# Machine-learning estimates for real and hypothetical materials (not simulated directly)

With ML-r²SCAN, we obtain for LiBa3OsO6 (R-3c) (at 300 K) a κ-weighted median phonon speed of 2.39 km s⁻¹.
With ML-r²SCAN, we obtain for Au6Cu (P-4) a lowest plasmon energy of 20.8 eV.
Calculations on PdSrF6 (P21/c) with ML-r²SCAN + SOC yield a r²SCAN bandgap including SOC of 2.45 eV.
With ML-r²SCAN, we obtain for Sc2NiIr3P4 (P-4m2) a minimum unscreened plasma energy over polarizations of 3.07 eV.
Calculations on PdPt2Si (Cmcm) with ML-r²SCAN yield an imaginary relative permittivity (2nk) at 633 nm of 19.0.
Calculations on Co2SrGe2 (I4/mmm) with ML-r²SCAN yield a plasma frequency along the direction where it is lowest of 2.87 eV.
Calculations on Zr2Rh6B (Fm-3m) with ML-r²SCAN yield a Pugh's ratio B/G of 2.16.
With ML-r²SCAN shifted to the HSE06 gap, we obtain for La2MnO2Se2 (P-4m2) a refractive index along the c axis at 589 nm of 2.39.
Calculations on CsNTeO3F4 (P-1) with ML-r²SCAN + SOC yield a SOC-induced valence-band spin splitting of 0.00 meV.
With ML-r²SCAN, we obtain for F2InTeS2 (Cc) an elastic stiffness constant C44 of 15.4 GPa.
Calculations on GePd4As3 (P4/mmm) with ML-r²SCAN yield a Young's modulus of 68 GPa.
With ML-DD-r²SCANH with spin-orbit coupling, we obtain for Sb2Te3 (Pnma) a bandgap difference (lowest direct − fundamental, DD-r2SCANH) of 0.057 eV.
Calculations on GaLiNpTe3 (Cmcm) with ML-r²SCAN+rVV10 yield a predicted smallest direct band-gap energy E_g,dir of 0.60 eV.
Calculations on Ta3B3N (Cmcm) with ML-r²SCAN yield a largest principal plasma frequency of 5.49 eV.
Calculations on Li4GeO4 (P-1) with ML-r²SCAN shifted to the HSE06 gap yield a long-wavelength refractive-index anisotropy of 0.0139.
Calculations on Ru3Hf2Ge (P4/mmm) with ML-r²SCAN yield an Im ε_inter at ħω = 1.5 eV of 21.7.
Calculations on Ti6MgBa12 (Im-3) with ML-r²SCAN yield a D(E_F) of 0.93 per eV per atom.
Calculations on FePd5Sc6 (Immm) with ML-r²SCAN yield a reflectance at a wavelength of 550 nm of 45.7 %.
With ML-r²SCAN+rVV10, we obtain for BaClBr (P4/nmm) (at 300 K) a κ-weighted median phonon speed of 1.67 km s⁻¹.
Calculations on C8H12B2N4O5 (C2/c) with ML-r²SCAN+rVV10 shifted to the HSE06 gap yield a photon energy at which the direct absorption coefficient reaches 1 μm⁻¹ of 4.90 eV.
Calculations on Al2Cd2Ca (Cmmm) with ML-r²SCAN yield a plasma frequency along the direction where it is lowest of 5.34 eV.
Calculations on O on Te's site in MgTe2 (Pa-3) (in the growth that favours it most) with ML-r²SCAN+rVV10 with HSE06 band edges (remark: further charges may be stable) yield a formation energy (charge 0, Fermi level at VBM) of 3.10 eV.
Calculations on TiGe3N5 (Pnma) with ML-r²SCAN yield a net magnetization of 0.000 μB per atom.
With ML-r²SCAN, we obtain for NbAu2Si (P-4m2) a reflectance at a wavelength of 633 nm of 52.4 %.